Output of a DFT surrogate for possibly hypothetical materials (not calculations)

Q: What does ML-r²SCAN give for tetragonal Ba₄CuGa₃ in P4/mmm, tetragonal?
A: The reflectivity for light of wavelength 633 nm is 58.7 %.

Task: estimate the ML-r²SCAN result for MgLaZn2 in Cmcm.
Answer: reflectivity for light of wavelength 633 nm 64.8 %

Task: estimate the ML-r²SCAN result for orthorhombic VCu₂BC in Cmcm, orthorhombic.
Answer: reflectivity for light of wavelength 633 nm 55.9 %

Task: estimate the ML-r²SCAN result for tetragonal Nb₄MgC₂F in I4mm, tetragonal.
Answer: reflectivity for light of wavelength 633 nm 53.1 %